| crystal | symmetry | functional | remark | predicted band gap [eV] |
|---|---|---|---|---|
| LaAcN2 | Cm | ML-HSE06 | - | 1.17 |
| O6 Pd2 Rh1 | P4₂/mnm, no. 136 | ML-HSE06 | - | 0.04 |
| Zr19C16As4 | C2/m | ML-HSE06 | - | 0.00 |
| Ga2 S3 | P2₁/c, no. 14 | ML-HSE06 | - | 3.37 |
| C₉H₁₅GdO₁₂ | Cc, no. 9 | ML-HSE06 | - | 5.96 |
| Ge1 Hg3 Mg3 S16 Sn4 Sr2 | C2, no. 5 | ML-GW (G0W0 from r2SCAN) | - | 2.50 |
| ordered Ga₀.₅Al₀.₅Cl₃ | P-31m, no. 162 | ML-HSE06 | - | 4.91 |
| H2 S2 Sr2 Zn1 | I4/mmm, no. 139 | ML-HSE06 | - | 2.96 |
| F1 O11 V6 | Pm, no. 6 | ML-HSE06 | - | 0.80 |
| As4 Ga1 O24 Sc3 Ti4 | C2, no. 5 | ML-HSE06 | - | 4.30 |
| Li3Nd4Zn2CoS10 | Cm | ML-HSE06 | 4f levels left out | 1.78 |
| MnGeTeO6 | P21 | ML-DD-RSH-CAM with spin-orbit coupling | - | 3.33 |
| Ge1 S2 Sc6 Se3 | C2/m, no. 12 | ML-HSE06 | - | 0.00 |
| Cd1 Li2 O4 Pb1 | I-42m, no. 121 | ML-HSE06 | - | 2.01 |
| Mo3 O8 Rb1 | I4/mmm, no. 139 | ML-HSE06 | - | 1.14 |
| Np2MgF8 | P21/c | ML-HSE06 | - | 4.10 |